Surrogate-model predictions

Cmcm BaPd(010) on P4/mbm KAlF4(102) was studied in surrogate r2SCAN+rVV10 (remark: this method failed a lab check: work of separation), where its work of separation equals 0.41 J/m².
Within surrogate r2SCAN+rVV10, P6₃/mmc Co(101̄1) on Fddd TiSi₂(010) is found to have a work of separation of 3.93 J/m².
Within surrogate r2SCAN+rVV10, I4₁/amd CaCrO₄(100) on P6₃mc AlN(101̄0) is found to have a work of separation of 0.94 J/m².
Within surrogate r2SCAN+rVV10, P4/mbm Hf₃Ge₂(100) on P6/mmm NdGa₂(0001) is found to have a work of separation of 2.9 J/m².